Learned estimates of DFT results for known or invented materials (not calculations)

ML-r2SCAN meta-GGA run on PuCdAs3C15Cl21 [Pc] finished: r²SCAN energy gap without spin-orbit interaction = 0.93 eV
ML-r2SCAN meta-GGA run on CaAl2SnO3N2 [P212121] finished: maximum piezoelectric coupling k² for the thickness mode = 0.56 %
ML-HSE06 hybrid DFT run on Rb2ScF5 [Pnma] finished: clamped-ion polarisability = 8.7 Å³ per formula unit
ML-r²SCAN+rVV10 shifted to the HSE06 gap run on TlSn2Br5 [I4/mcm] finished: optical birefringence (λ → ∞) = 0.090